Machine-learning estimates, not calculations

## GaN, Fe-Mn pair ($\mathrm{Fe_{Ga}}$–$\mathrm{Mn_{Ga}}$)
estimated HSE06 results
remark: shallow levels aren't counted
(0/+) charge transition level above the VBM: 0.92 eV

## tetragonal ZrO$_2$, interstitial W ($\mathrm{W_{i}}$) diffusion, 2+ charge state
ML-estimated r²SCAN results
migration barrier: 2.51 eV